Rough figures, taken from calculations and perturbed at random

At the approximate HSE06 level, the nearest-neighbour pair of substitutional As on the Ge site and the Ge monovacancy in diamond-cubic Ge (Fd-3m) shows a neutral complex dissociation energy of 1.36 eV.
At the approximate HSE06 level, Ca at an Al site paired with a Si atom occupying an Al site in wurtzite AlN shows a distance of the +1/0 level below the conduction band of 4.75 eV.
According to approximate HSE06, the Ca_Zr substitutional defect with an extra F atom between lattice sites as its nearest neighbour in baddeleyite (ZrO2) (remark: Ca_Zr–F_i(-1) can rearrange into a lower defect; the host may rearrange around Ca_Zr–F_i(-1); Ca_Zr–F_i can rearrange into a lower defect; the host may rearrange around Ca_Zr(0); F_i can rearrange into a lower defect) has a stabilization energy of the pair in Ca_Zr(0) + F_i(-1) → Ca_Zr–F_i(-1) of 1.88 eV.
According to approximate HSE06, Al on Hf's site next to interstitial H in monoclinic HfO2 has a (+1/0) level measured from the valence band maximum of 0.1 eV.
At the approximate HSE06 level, the Y-on-Zr substitution next to one C atom in place of a host O atom in HfZrO4 (Pc) (an ordered alloy) shows a (-1/-2) level measured from the valence band maximum of 3.43 eV.
According to approximate HSE06, a nearest-neighbor pair of Si in place of one In atom and an Al_In substitution in bixbyite In2O3 (Ia-3) (remark: the host may rearrange around Al_In–Si_In(+3)) has a +3/+2 thermodynamic level (from VBM) of 0.41 eV.
According to approximate HSE06, Ga-site Mg with an adjacent Ga vacancy in charge state -4 in Ga2O3 (C2/m) (β-phase) (remark: The guest and the vacancy have formal charges of one sign, so they may repel, and be kept together only by the definition) has an energy barrier for diffusion (excluding formation) (along [0 1 0]) of 1.77 eV.
At the approximate HSE06 level, P substituting for Si next to P replacing a Si atom in β-Si3N4 (P63/m) shows a charge-conserving binding energy for P_Si(-1) + P_Si(+1) → P_Si–P_Si(0) of 1.8 eV.
According to approximate HSE06, a Si interstitial beside a S_Si substitution in silicon (remark: S_Si–Si_i(0) has rearranged away from the named sites) has a binding energy with the Fermi level at the conduction band's bottom of 3.42 eV.
At the approximate HSE06 level, silicon migration by the interstitial mechanism in CaF2 (Fm-3m) (fluorite-type, charge 0) shows a migration barrier (in all three dimensions) of 0.48 eV.
According to approximate HSE06, the La_Hf substitutional defect and one Si atom in place of a host Hf atom on neighbouring sites in hafnon, HfSiO4 (remark: the host may rearrange around Si_Hf(+2)) has a pair binding energy at total charge +2 of 0.61 eV.
According to approximate HSE06, the N_C-V_Si pair in 3C-SiC (remark: v_Si can rearrange into a lower defect) has a binding energy (attraction positive) for N_C(+1) + v_Si(0) → N_C–v_Si(+1) of 0.65 eV.
At the approximate HSE06 level, the Ga_B-V_B pair in charge state -3 in cubic BN shows a diffusion barrier (in all three dimensions) of 3.12 eV.
According to approximate HSE06, the first-neighbour pair formed by C on the S sublattice and a single H interstitial in bulk 2H-MoS2 has a pair binding energy (C_S(-1) + H_i(0) → C_S–H_i(-1)) of 3.6 eV.
According to approximate HSE06, one C atom in place of a host N atom paired with one C atom in place of a host Ga atom at nearest-neighbour distance in hexagonal GaN has a CBM-referenced depth of ε(+1/0) of 2.21 eV.
At the approximate r2SCAN level, vacancy-mediated Ca_Al (V_Al partner) in charge state -4 in Al2O3 (θ-phase) (remark: r2SCAN's barrier changed by +0.33 eV from the smaller supercell to the larger, so it may not be converged in the cell's size) shows a migration barrier (along [0 1 0]) of 3.32 eV.
At the approximate r2SCAN level, the 0 state of the N_C-V_C pair in C (diamond-cubic, unpaired electrons: 1) shows a migration barrier (in all three dimensions) of 5.5 eV.
At the approximate HSE06 level, the Al_La-Al_La complex in A-La2O3 shows a binding energy (positive if they attract) (Al_La(0) + Al_La(+1) → Al_La–Al_La(+1)) of 0.03 eV.